# Predictions of a model fitted to DFT for materials that may not exist

crystal  method  remark  Schottky barrier to the conduction band [eV]
cubic C(111) with a Sn(110) overlayer  ML-r²SCAN+rVV10 with HSE06 band edges  this method failed a lab check  4.20
C2/c Ta6S(001) on P63/mmc BN(0001)  ML-r²SCAN+rVV10 with HSE06 band edges  this method failed a lab check  2.05
CdF2(111) with a CoSi2(110) overlayer  ML-r²SCAN+rVV10 with HSE06 band edges  this method failed a lab check  0.33
PrSF(001) with a Pt2Si(100) overlayer  ML-r²SCAN+rVV10 with HSE06 band edges  this method failed a lab check; 4f levels left out  -0.09
InSb(110) with a NbGe2(10-10) overlayer  ML-r²SCAN+rVV10 with HSE06 band edges  this method failed a lab check  -0.13
P6/mmm CoSn(10-10) on P-3m1 SrMg2As2(10-11)  ML-r²SCAN+rVV10 with HSE06 band edges  this method failed a lab check  0.88
BaMg2As2(0001) with a Ti5Te4(110) overlayer  ML-r²SCAN+rVV10 with HSE06 band edges  this method failed a lab check  0.68
tetragonal ZrO2(001) with a FePt(100) overlayer  ML-r²SCAN+rVV10 with HSE06 band edges  this method failed a lab check  1.13
AlAs(110) with a TiC(100) overlayer  ML-r²SCAN+rVV10 with HSE06 band edges  this method failed a lab check  0.82
SrCO3(100) with a Hf(0001) overlayer  ML-r²SCAN+rVV10 with HSE06 band edges  this method failed a lab check  1.71
LaAsTe(001) with a Hf5Al3N(10-10) overlayer  ML-r²SCAN+rVV10 with HSE06 band edges  this method failed a lab check  -0.06
Bi2O2Se(112) with a Sr2Nb5O9(001) overlayer  ML-r²SCAN+rVV10 with HSE06 band edges  this method failed a lab check  -0.75
BaWO4(001) with a Fe3Si(100) overlayer  ML-r²SCAN+rVV10 with HSE06 band edges  this method failed a lab check  1.41
CaPdF6(01-12) with a Zn(0001) overlayer  ML-r²SCAN+rVV10 with HSE06 band edges  this method failed a lab check  0.88
CaWO4(001) with an Ag(111) overlayer  ML-r²SCAN+rVV10 with HSE06 band edges  this method failed a lab check  0.96
LuNbO4(010) with a Ta2Si(101) overlayer  ML-r²SCAN+rVV10 with HSE06 band edges  this method failed a lab check  0.63